# Machine-learning estimates for known or invented materials (not calculations)

Within ML-r²SCAN, La9Ge4Bi15W6 (R3) is found to have an elastic modulus (E) of 83 GPa.
Within ML-r²SCAN+U, KCu2H3N2O8F2 (C2/m) is found to have an elastic modulus (E) of 35.7 GPa.
Ru<sub>2</sub>WGa (P4/mmm, no. 123) was studied in ML-r²SCAN, where its elastic modulus (E) equals 306 GPa.
Within ML-r²SCAN, Y<sub>2</sub>Ag<sub>3</sub>In (Fmmm, no. 69) is found to have an elastic modulus (E) of 75 GPa.
RuS<sub>2</sub> (Pca2<sub>1</sub>, no. 29) was studied in ML-r²SCAN, where its elastic modulus (E) equals 295 GPa.
Within ML-r²SCAN, YAl4Ni2P2Ru4 (I-4m2) is found to have an elastic modulus (E) of 242 GPa.
Within ML-r²SCAN, KHf<sub>3</sub>P<sub>2</sub>S<sub>2</sub> (R-3m, no. 166) is found to have an elastic modulus (E) of 137 GPa.
Within ML-r²SCAN, AsPPt2Se2 (P-1) is found to have an elastic modulus (E) of 102 GPa.